| compound | symmetry | system | method | remark | result |
|---|---|---|---|---|---|
| amorphous Zr38Se37W25 | - | - | ML-r2SCAN | a learned potential made the glass | energy of formation from the elements -0.66 eV/atom |
| CeY2N3 | P-3m1 | (0001) surface | ML-r2SCAN | - | specific surface energy 1.95 J/m2 |
| CsHf6Si10Te2 | P-4m2 | - | ML-r²SCAN+rVV10 | - | shear modulus 68 GPa |
| KRa4NaY4As2S8 | P21/m | (013) surface | ML-r²SCAN+rVV10 | - | ionization energy 3.55 eV |
| Br14SiY9 | #33 | - | ML-r²SCAN+rVV10 | - | unscreened plasma frequency 1.01 eV |
| La2O12W3 | #15 | - | ML-r2SCAN | - | mean linear CTE at 300 K 6.6 ×10⁻⁶ K⁻¹ |
| SrSn0.25Ti0.75O3/KTa0.5Sb0.5O3 heterojunction, pseudomorphic on La0.5Bi0.5Ga0.75In0.25O3(001) | - | - | an ML model of a dielectric-dependent hybrid + SOC | this method failed a lab check | valence band offset ΔEv (positive if lower in the second layer) 0.58 eV |
| (001) Ba6InN surface | #12 | - | ML-r²SCAN+rVV10 | - | work function Φ 2.49 eV |